Surrogate-model predictions

Compound & Space group & System & Theory & Migration barrier [eV] \\
\hline
Al2O3 & C2/m & Ni_i diffusion, θ-phase, q=+1 & ML-DFT (r2SCAN) & 0.18 \\
TaN & P-6m2 & Lu migration by the vacancy mechanism, WC-type, on N's site, paired with a vacancy of N & ML-estimated DFT (r2SCAN) & 4.59 \\
BeO & P63mc & Ru migration by the interstitial mechanism, wurtzite, charge +2 & ML-hybrid DFT (HSE06) & 2.31 \\
SnO & P4/nmm & N migration by the interstitial mechanism, tetragonal, charge 0 & surrogate hybrid DFT (HSE06) & 1.32 \\
ZrO2 & P42/nmc & Cr_i diffusion, tetragonal, q=0 & ML-predicted hybrid DFT (HSE06) & 2.13 \\
YF3 & Pnma & Zr_i diffusion, orthorhombic, q=+4 & ML-estimated DFT (r2SCAN) & 2.24 \\
AlLaO3 & R-3c & Fe_i diffusion, rhombohedral, q=0 & ML-estimated DFT (r2SCAN) & 1.19 \\
ZrN & Fm-3m & vacancy-assisted diffusion of substitutional Cr on Zr sites, rock-salt & ML-predicted DFT (r2SCAN) & 3.73 \\
Al5Y3O12 & Ia-3d & Ge_i diffusion, garnet, q=+4 & surrogate hybrid DFT (HSE06) & 1.44 \\
GaSb & F-43m & N migration by the interstitial mechanism, zinc-blende, charge -2 & ML-estimated hybrid DFT (HSE06) & 1.14 \\
Ge & Fd-3m & Sb migration by the vacancy mechanism, diamond-cubic, on Ge's site, paired with a vacancy of Ge, charge -1 & ML-DFT (r2SCAN) & 0.97 \\
CoSi2 & Fm-3m & vacancy-assisted diffusion of substitutional C on Co sites, fluorite-type & ML-DFT (r2SCAN) & 2.82 \\